Calculated results with some random noise added

- monoclinic hafnium oxide, Al substituting for Hf: approximate HSE06 hybrid DFT (remark: the host may rearrange around Al_Hf(+1)) transition level ε(+/0) measured down from the CBM 5.67 eV
- wurtzite gallium nitride, defect pair of Cd substituting for Ga and F substituting for N: approximate HSE06 hybrid DFT binding energy of the complex for Cd_Ga^- + F_N^2+ → (Cd_Ga–F_N)^+ (> 0 is attractive) 1.73 eV
- Ga2O3 (C2/m), S migration by the vacancy mechanism, β-phase, on O's site, paired with a vacancy of O, charge 0: approximate HSE06 hybrid DFT Em along [0 1 0] 3.58 eV
- IGZO (P2/m, No. 10), defect pair of Mg substituting for Zn and the O vacancy, ordered alloy: approximate HSE06 hybrid DFT transition level ε(2+/0) measured from the VBM 2.31 eV
- sapphire (alumina), defect pair of Hf substituting for Al and the Al vacancy: approximate HSE06 hybrid DFT transition level ε(2−/3−) measured down from the CBM -0.42 eV
- SnO2 (P42/mnm), vanadium migration by the interstitial mechanism, rutile, charge +3, unpaired electrons: 2: approximate r2SCAN meta-GGA Em along [0 0 1] 0.52 eV
- BN (F-43m), Si on B's site next to a vacancy of B: approximate HSE06 hybrid DFT transition level ε(−/2−) measured from the VBM 2.84 eV
- 2H-molybdenum disulfide (P63/mmc, No. 194), defect pair of P substituting for S and the Mo vacancy: approximate HSE06 hybrid DFT (remark: P_S–v_Mo(-1) can rearrange into a lower defect; P_S–v_Mo can rearrange into a lower defect) transition level ε(−/2−) measured from the VBM 0.68 eV